compound	method	remark	threshold shift [V]
a-SiO2/(Ca,W)Ox/a-HfO2 (Ca:W = 50:50 in the interlayer)	ML-r²SCAN	a learned potential made the glass; this method failed a lab check; the HfO2 is largely crystalline	-0.493